{"formula": "melt-quenched amorphous Si10Mg3Sb3Se84", "xc": "ML-r²SCAN+rVV10", "remark": "a learned potential made the glass", "formation energy [eV per atom]": -0.13}
{"formula": "monoclinic Y3TiO6", "sg": "C2/m, No. 12", "xc": "ML-r²SCAN+U", "incompressibility [GPa]": 155}
{"formula": "amorphous Hf45As7Te25S23", "xc": "ML-r2SCAN", "remark": "a learned potential made the glass", "static relative permittivity εr": 19.1}
{"formula": "Si0.9Ho0.1O1.95/GaN insulator-semiconductor interface", "xc": "ML-r²SCAN with hybrid band edges", "remark": "a learned potential made the glass; this method failed a lab check; 4f levels left out", "barrier height for electrons going from GaN to Si0.9Ho0.1O1.95 [eV]": 3.79}
{"formula": "monoclinic AlNdO3", "sg": "P2_1/c, No. 14", "case": "(010) facet", "xc": "ML-r2SCAN", "remark": "4f levels left out", "ionization potential (IP) [eV]": 6.00}
{"formula": "Na2Tl2PdBr4Cl4", "sg": "P-1", "xc": "ML-r²SCAN+rVV10", "enthalpy of formation [eV per atom]": -1.16}
{"formula": "Pm-3m AuZn(110) on Cmcm ScAuO3(100)", "xc": "ML-r²SCAN+rVV10 with HSE06 band edges", "remark": "this method failed a lab check", "n-SBH [eV]": 0.87}
{"formula": "Ni(111)/YOF(0001) (rhombohedral oxyfluoride type)", "xc": "ML-r²SCAN+rVV10 with HSE06 band edges", "n-SBH [eV]": 3.14}